All values below are estimates from a machine-learned model of what the named method would give, not calculations or measurements. Some random noise has been added.

In surrogate hybrid DFT (HSE06), the pair binding energy for neutral pair from neutral constituents (positive means attraction) associated with Al on Si's site next to Y on Si's site in diamond cubic Si (Fd-3m) is 1.3 eV.
Evaluating the complex binding energy (positive means attraction) for neutral defects for the complex formed by a substitutional W impurity at the Ge site and Al in an interstitial position in zinc-blende Si0.5Ge0.5 (F-43m, chemically ordered alloy) with surrogate hybrid DFT (HSE06) gives 2.25 eV.
Using surrogate hybrid DFT (HSE06), we find that the binding energy of the added interstitial for the complex formed when a single W interstitial joins a vacancy whose nearest neighbours include two Al in silicon (remark: all defects neutral) is 2.5 eV.
Using surrogate hybrid DFT (HSE06), we find that the binding energy (positive if they attract) (between neutral defects) for the C_Si–Cr_Si center in silicon is 0.70 eV.
If surrogate hybrid DFT (HSE06) is used for the Zr_i defect held at a vacancy decorated with two Bi on adjacent substitutional sites in diamond-cubic Ge (remark: all defects neutral), the resulting stepwise interstitial binding energy is 2.18 eV.
When a complex of a substitutional W dopant and a substitutional As dopant in diamond cubic silicon is treated with surrogate hybrid DFT (HSE06), the binding energy of the complex (> 0 is attractive) for neutral defects is 1.6 eV.
As for an interstitial Fe atom added to the vacancy-centred Al3V cluster in α-Ge, the interstitial binding energy (relative to the existing neutral cluster and a distant neutral interstitial, positive if bound) with surrogate hybrid DFT (HSE06) comes out at 2.5 eV.
Question: For the Au_i–Cu_i center in zinc-blende GeSi (ordered alloy), what is the binding energy (positive if they attract) (between neutral defects) in surrogate hybrid DFT (HSE06)? Answer: about 1.3 eV.
For a vacancy with one P on neighbouring lattice sites in diamond cubic Si (Fd-3m) with the Al interstitial attached (remark: all defects neutral), the interstitial-to-cluster binding energy expected from surrogate hybrid DFT (HSE06) is about 5.99 eV.
For Nb(i)-Ni(Si) in zinc-blende SiGe (an ordered alloy), the Eb (positive if bound) for neutral pair from neutral constituents expected from surrogate hybrid DFT (HSE06) is about 2.5 eV.
The value we adopt for the surrogate hybrid DFT (HSE06) attachment energy (one extra neutral interstitial joining a neutral cluster, positive if bound) of diamond cubic Si (Fd-3m) containing an extra vanadium atom between lattice sites attached to a vacancy decorated with one As on adjacent substitutional sites is 2.65 eV.
